At the ML-r2SCAN+U level, NiSc2SnO6 in No. 1 shows a formation energy from the elements of -2.77 eV/atom.
At the ML-DFT-r2SCAN level, Al7Zn2Cu3Pd4Au5 in No. 10 shows a plasma energy ħω_p of 6.07 eV.
At the ML-DFT-r2SCAN level, the (0 1 -1) facet of BiTaO4 in No. 2 (from the bulk band edges) shows a valence band maximum below the vacuum level of 6.82 eV.
According to ML-DFT-r2SCAN, Nb and Sn on each other's sites in Nb3SnB2 in P63/mmc (charge: 0) has a formation energy of a close antisite pair of 3.72 eV.
According to ML-DFT-HSE06, PbYF6 in No. 2 has a high-frequency relative permittivity of 2.35.
According to ML-DFT-r2SCAN, a neutral O monovacancy in Li4NiSn4O12 in No. 24 (O-rich conditions) has an E_form of 1.51 eV.
According to ML-r2SCAN with HSE06's shift, amorphous Si90P10 oxynitride with 39% N (remark: a learned potential made the glass; this method failed a lab check) has a predicted optical band gap (Tauc) of 5.34 eV.
According to ML-DFT-r2SCAN, the (104) surface of Cu49Ni7Ir8 in Amm2 has an electron work function of 4.94 eV.
At the ML-DFT-r2SCAN level, Tl3TaO4 in No. 173 shows an electronic dielectric permittivity ε_el (r2SCAN meta-GGA) of 4.32.
According to an ML model of a dielectric-dependent hybrid with spin–orbit coupling, β-Al0.5Ga1.5O3/β-Al0.75In0.25GaO3 on β-Al1.5In0.5O3(−201) (remark: this method failed a lab check) has a band offset CBM(β-Al0.75In0.25GaO3) − CBM(β-Al0.5Ga1.5O3) of 0.21 eV.
At the ML-DFT-r2SCAN level, glassy Co0.91Hf0.07B0.02 (remark: a learned potential made the glass) shows a ΔE_f of 0.04 eV/atom.
At the ML-DFT-r2SCAN level, Sc3Co2In3 in P-62m shows a plasma energy ħω_p of 3.27 eV.
At the ML-DFT-r2SCAN level, MgZrPt6 in No. 123 shows a compression modulus of 221 GPa.
At the ML-r2SCAN with HSE06 band edges level, LaRh3/ZnO(000-1) (remark: this method failed a lab check) shows an electron barrier height of -0.09 eV.
At the ML-DFT-r2SCAN level, BiTa7O19 in P6322 shows a formation energy from the elements of -2.96 eV/atom.
At the ML-DFT-HSE06 level, Cd2Al2Si4O13 in No. 11 shows a high-frequency relative permittivity of 2.62.